Predictions of a model fitted to DFT for known or invented materials:

With ML-r2SCAN+rVV10, we obtain for CaLiSb [P-62m] a splitting of the top two valence bands of 0.240 eV.
With ML-r2SCAN+rVV10, we obtain for C12H11Br2HgN3Pd2 [Fdd2] a splitting of the top two valence bands of 0.000 eV.
With ML-r2SCAN+rVV10, we obtain for Cd3Li2K3Sb3Cl22 [P312] a splitting of the top two valence bands of 0.888 eV.
Calculations on Cs3Mg2PaS6 [C2/m] with ML-r2SCAN+rVV10 yield a splitting of the top two valence bands of 0.028 eV.
With ML-r2SCAN+U, we obtain for RuCrLaO6 [P-1] a splitting of the top two valence bands of 0.050 eV.
With ML-r2SCAN+rVV10, we obtain for Rb2YLaSe4 [Pmmm] a splitting of the top two valence bands of 0.001 eV.
With ML-r2SCAN+rVV10, we obtain for C28H24I6NiO4S4 [P-1] a splitting of the top two valence bands of 0.229 eV.
Calculations on Na2ScO2(OH) [Pnma] with ML-DFT (r2SCAN) yield a splitting of the top two valence bands of 0.001 eV.
Calculations on Cs3Rb8LiCl12 [R-3c] with ML-r2SCAN+rVV10 yield a splitting of the top two valence bands of 0.000 eV.
With ML-DFT (r2SCAN), we obtain for Ac2SeF4 [R-3m] a splitting of the top two valence bands of 0.001 eV.
Calculations on W2O3(TaO4)2 [P21/m] with ML-DFT (r2SCAN) yield a splitting of the top two valence bands of 0.001 eV.
Calculations on PaTl2LiSe4 [P2/m] with ML-r2SCAN+rVV10 yield a splitting of the top two valence bands of 0.733 eV.
Calculations on ordered Cs0.8Li0.2At [P21] with ML-r2SCAN+rVV10 yield a splitting of the top two valence bands of 0.003 eV.
With ML-DFT (r2SCAN), we obtain for CaAl2(SeO3)4 [P-1] a splitting of the top two valence bands of 0.015 eV.
Calculations on SrAl2(MoO3)4 [P-1] with ML-DFT (r2SCAN) yield a splitting of the top two valence bands of 0.027 eV.
With ML-r2SCAN+rVV10, we obtain for DySb3Se4S2 [P21/m] a splitting of the top two valence bands of 0.056 eV.